Properties predicted by machine learning for known or invented materials (not simulated directly):

With ML-r²SCAN, we obtain for O-terminated diamond(100) with an Y5Si3 overlayer an interface energy of -5.36 J/m². With ML-r²SCAN, we obtain for ZnS(001) with a Zr3Cu4Si2 overlayer an interface energy of -0.09 J/m².